Approximate values from a learned model for materials that may not exist.

At the ML-r2SCAN meta-GGA level, Ag<sub>4</sub>Ga<sub>2</sub>Ni (space group P-1, #2) shows an absorption cross section per particle volume (C<sub>abs</sub>/V) for a small sphere immersed in water, 700 to 1350 nm of 3.6 μm²/μm³.

At the ML-r2SCAN meta-GGA level, Ti4VAu3 (space group P4/mmm) shows an absorption cross section per particle volume (C<sub>abs</sub>/V) for a small sphere immersed in water, 700 to 1350 nm of 5.7 μm²/μm³.

According to ML-r2SCAN meta-GGA, Cu<sub>3</sub>V<sub>2</sub> (space group P4/nmm, #129) has an absorption cross section per particle volume (C<sub>abs</sub>/V) for a small sphere immersed in water, 700 to 1350 nm of 4.3 μm²/μm³.

According to ML-r2SCAN meta-GGA, La7Cu4P8Pd7 (space group P-4m2) has an absorption cross section per particle volume (C<sub>abs</sub>/V) for a small sphere immersed in water, 700 to 1350 nm of 6.0 μm²/μm³.

At the ML-r²SCAN+rVV10 level, ordered Cs<sub>0.5</sub>K<sub>0.5</sub>RhTe (space group P-3m1, #164) shows an absorption cross section per particle volume (C<sub>abs</sub>/V) for a small sphere immersed in water, 700 to 1350 nm of 8.6 μm²/μm³.

At the ML-r2SCAN meta-GGA level, Er<sub>6</sub>Sr<sub>23</sub> (space group Fm-3m, #225) shows an absorption cross section per particle volume (C<sub>abs</sub>/V) for a small sphere immersed in water, 700 to 1350 nm of 7.2 μm²/μm³.

At the ML-r²SCAN+rVV10 level, AlCa<sub>4</sub>OPt (space group I4mm, #107) shows an absorption cross section per particle volume (C<sub>abs</sub>/V) for a small sphere immersed in water, 700 to 1350 nm of 7.1 μm²/μm³.

According to ML-r2SCAN meta-GGA, Cu<sub>2</sub>Ge<sub>2</sub>Ir<sub>4</sub>Rh<sub>3</sub>Ta<sub>5</sub> (space group P4/nmm, #129) has an absorption cross section per particle volume (C<sub>abs</sub>/V) for a small sphere immersed in water, 700 to 1350 nm of 4.1 μm²/μm³.